Task: estimate the ML-r2SCAN+rVV10 result for Ni2V (I4/mmm).
Answer: energy of formation -0.19 eV per atom

Task: estimate the ML-r2SCAN meta-GGA result for a dilute Cu solute in fcc Pd.
Answer: heat of solution from its element -0.19 eV

Q: What does ML-r2SCAN+rVV10 give for the (0 2 1) surface plane of Bi₂Na₃Se₆Y (C2/m)?
A: The surface energy is 0.52 J/m².

Task: estimate the ML-r2SCAN meta-GGA result for O₆RhSnTa (P4₂nm).
Answer: mean electron mass 0.98 electron masses

Q: What does ML-HSE06+SOC give for the junction between In₀.₁₂₅Al₀.₅Ga₀.₃₇₅As and InAsP (P content 43.75%) on In₀.₀₆₂₅Al₀.₉₃₇₅P(001) (remark: this method failed a lab check)?
A: The hole barrier from the first layer into the second is -0.32 eV.

Q: What does ML-HSE06 hybrid DFT give for the (001) surface of BaSnO3 (P212121) (from the bulk band edges)?
A: The ionization potential is 6.41 eV.

Q: What does ML-r2SCAN meta-GGA give for AlY₂Zn₃ (Fmmm)?
A: The bulk modulus is 74 GPa.

Task: estimate the ML-r2SCAN+rVV10 result for amorphous hafnium silicon aluminum oxynitride (Hf₀.₇₂Si₀.₂₃Al₀.₀₅O₁.₃₁₇N₀.₄₃₉) (remark: a learned potential made the glass).
Answer: formation energy -2.99 eV/atom

Q: What does ML-r2SCAN+rVV10 give for Cd₅S₄Te (R3m) (remark: without LO-TO splitting)?
A: The top optical phonon is 296 cm⁻¹.

Task: estimate the ML-HSE06 hybrid DFT result for the (101̄0) surface plane of InP (P6₃mc) (from the bulk band edges).
Answer: ionization potential 5.53 eV

Task: estimate the ML-DD-r2SCANH with spin-orbit coupling result for Al₃O₇Sb (P1̄).
Answer: estimated band gap 6.67 eV

Q: What does ML-HSE06 hybrid DFT give for Ac₄As₂GeSe (P4̄m2)?
A: The estimated band gap is 0.00 eV.

Task: estimate the ML-r2SCAN+rVV10 result for amorphous Ga–Ge–Te (4 at.% Ga, 52 at.% Ge and 44 at.% Te) (remark: a learned potential made the glass).
Answer: density 5.47 g/cm³

Task: estimate the ML-r2SCAN meta-GGA result for NaP₂PrS₆ (P2₁/c).
Answer: electronic permittivity by r2SCAN 4.95

Q: What does ML-r2SCAN meta-GGA give for Ag₅In₂Sn (I4/mmm)?
A: The plasma frequency is 7.24 eV.

Q: What does ML-r2SCAN meta-GGA give for BaHI₆KLi₂ (P1)?
A: The energy of formation is -1.35 eV per atom.

Q: What does ML-r2SCAN meta-GGA give for Cr₁₁K₃S₁₈ (C2/m)?
A: The mean electron mass is 3.8 electron masses.

Q: What does ML-r2SCAN meta-GGA give for LaO₁₆Sn₁₁Sr₄ (P2)?
A: The estimated band gap is 0.00 eV.

Q: What does ML-r2SCAN+rVV10 with HSE06 band edges give for P-3m1 Sc2C(01-11) on Pnma YF3(010) (remark: this method failed a lab check)?
A: The electron barrier is 2.46 eV.

Task: estimate the ML-r2SCAN+rVV10 result for amorphous Ga51Sn31In18 oxide (remark: a learned potential made the glass).
Answer: density 6.08 g/cm³

Task: estimate the ML-r2SCAN+rVV10 result for the Al(111)/Si-terminated CoSi(111) interface (remark: this method failed a lab check).
Answer: work of separation 2.78 J/m²

Q: What does an ML model of a dielectric-dependent hybrid+SOC give for the junction between β-(Al₀.₇₅In₀.₂₅)₂O₃ and β-Ga₂O₃ on β-AlIn₀.₂₅Ga₀.₇₅O₃(010) (remark: this method failed a lab check)?
A: The electron barrier from the first layer into the second is -0.81 eV.

Q: What does ML-r2SCAN+rVV10 give for FeNi3Sb2As6 (P21)?
A: The plasma frequency is 2.30 eV.

Task: estimate the ML-HSE06+SOC result for the junction between AlAsSb (Sb content 50%) and CdSTe (Te content 6.25%) on InP(001) (remark: this method failed a lab check).
Answer: electron barrier from the first layer into the second -1.01 eV

Q: What does ML-HSE06 hybrid DFT give for the (100) surface of K2LiGaF6 (C2/m) (from the bulk band edges)?
A: The ionization potential is 8.66 eV.

Task: estimate the ML-r2SCAN meta-GGA result for Al₂LaPd (Cmcm).
Answer: energy of formation -0.78 eV per atom

Task: estimate the ML-r2SCAN meta-GGA result for amorphous silicon tantalum oxynitride (Si₀.₆₃Ta₀.₃₇O₁.₈₁₄N₀.₂₄₇) (remark: a learned potential made the glass).
Answer: formation energy -2.65 eV/atom

Q: What does ML-r2SCAN+rVV10 give for NiZn₂ (Fm3̄m)?
A: The estimated band gap is 0.00 eV.

Q: What does ML-r2SCAN+D4 give for GeMoSe₂Te (Cmcm)?
A: The estimated band gap is 0.50 eV.

Task: estimate the ML-r2SCAN meta-GGA result for AsAuF₂NbTe₂ (P4/nmm).
Answer: energy of formation -1.19 eV per atom

Task: estimate the ML-r2SCAN with hybrid band edges result for the GaN–amorphous Sr₀.₆Ta₀.₄O₁.₆ interface (remark: a learned potential made the glass; this method failed a lab check).
Answer: electron barrier 1.82 eV

Task: estimate the ML-r2SCAN meta-GGA result for the (0 0 1) surface plane of I₂₉NaRa₂₄Sb₆ (C2/m).
Answer: ionization potential 3.29 eV